Estimates, from a fitted model

For each compound: ML-estimated heat of formation [eV per atom]; ML-estimated volume per atom [Å³]; ML-estimated bulk modulus [GPa]; ML-estimated melting temperature T_m [kelvin]
V2CrO8, -2.0 13.57 45 801
Cu4C11 [No. 2], 0.44 11.45 80 1241
Cl6Ba4S, -2.8 31.0 32 1287
CeIr, -0.8 22.0 110 1800
Ta7Mo, -0.06 17.79 200 2860
La2P, -1.2 28.3 62 1936
Hf4Pb, -0.25 22.1 110 2087
NiCuO2, -1.0 9.90 150 1690
Ba0.8463Ge0.1493Te, -1.7 39.8 32 1548
Cs3Pb2Au3I16, -0.64 42.8 11 627
CoRhO3, -1.1 10.09 200 1478
Al1.4HfZn1.6, -0.44 16.55 110 1543
Zr12H2O25 [C2/m], -3.6 11.53 190 2241
PBrO [No. 62], -1.1 23.9 11 397
Sr2CdN2, -0.55 20.2 67 1414
CaTaO2, -2.6 11.76 190 2266
Fe3As, -0.13 12.53 120 1234
NaBaF3, -3.7 15.58 55 1278
LiHP2Cl12, -0.9 25.0 9 262
Sc2SnBr10, -1.5 32.8 12 631
Cs4KPrBi4Br20, -1.4 37.6 11 776
P2Ru2O9, -1.8 11.50 71 1199
CsCa2N15, 0.03 15.25 34 769
NaFe(CrO4)2, -1.8 13.59 42 1003